Values estimated by a neural network.

Calculations on HfCr2Te3P12O29 (C2) with ML-r2SCAN+rVV10 yield a distance to the next valence band of 0.193 eV.
Calculations on Br1 I1 Rb1 (C2, No. 5) with ML-r2SCAN+rVV10 yield a distance to the next valence band of 0.097 eV.
Calculations on Ba3 Ca1 Sr8 Te12 (Immm, No. 71) with ML-r2SCAN+rVV10 yield a distance to the next valence band of 0.000 eV.
With ML-r2SCAN+rVV10, we obtain for C₃H₇Br₂FO₂Pb (P2₁/c, No. 14) a distance to the next valence band of 0.047 eV.